Estimates for ideal, clean interfaces

| Formula | Functional | Remark | Work of separation [J/m²] |
|---|---|---|---|
| cubic zinc telluride (110) deposited on orthorhombic As2SO6(001) | ML-estimated r2SCAN+rVV10 | - | 0.2 |
| cubic gallium phosphide (111)B deposited on tetragonal terbium oxytelluride (101) | ML-estimated r2SCAN+rVV10 | - | 1.2 |
| hexagonal Ti2GaC(0001) deposited on monoclinic Nb6C5(11-1) | ML-estimated r2SCAN+rVV10 | - | 4 |
| tetragonal zirconium monosulfide (001) deposited on ReO3-type scandium fluoride (100) | ML-estimated r2SCAN+rVV10 | this method failed a lab check: work of separation | 0.6 |
| cubic yttrium dihydride (110) deposited on tetragonal Y2BiO2(103) | ML-estimated r2SCAN+rVV10 | - | 1.4 |
| Pm-3m ScAl3(110) on Fd-3m ZnCr2O4(110) | ML-estimated r2SCAN+rVV10 | this method failed a lab check: work of separation | 2.8 |
| titanium monoboride (210) (FeB structure) with a tungsten(110) overlayer | ML-estimated r2SCAN+rVV10 | this method has passed no lab check, and failed one on pairs that react | 5 |
| bct indium(101) deposited on cubic potassium oxide (111) | ML-estimated r2SCAN+rVV10 | this method failed a lab check: work of separation | 0.4 |
| R-3m B13C2(01-12) on Pnma SnSe(100) | ML-estimated r2SCAN+rVV10 | this method failed a lab check: work of separation | 1.7 |
| layered lithium niobite (0001) deposited on cubic sodium bromide (100) | ML-estimated r2SCAN+rVV10 | - | 0.5 |
| bct indium(110) deposited on cubic rubidium hexachlorotellurate (100) | ML-estimated r2SCAN+rVV10 | this method failed a lab check: work of separation | 0.2 |
| cubic zirconium carbide (100) deposited on orthorhombic BaPd(010) | ML-estimated r2SCAN+rVV10 | - | 1 |